Estimates, from a fitted model

Columns: ML-estimated hardness [GPa]; ML-estimated thermal conductivity k [W/(m K)]; ML-estimated Debye temperature [K]
Fe0.7Ni0.3As, 7.6, 4.2, 402
Eu3O12Sc5, 11, 4.9, 508
B2GeLa5, 3.1, 3.0, 200
CGdIr3, 7.1, 10, 291
Nb3CrCoSe5, 4.9, 2.4, 285
Ge12HfY4, 4.6, 12, 348
AgSe7SiY3, 4.0, 0.8, 243
V3Ge4, 6.5, 3.3, 469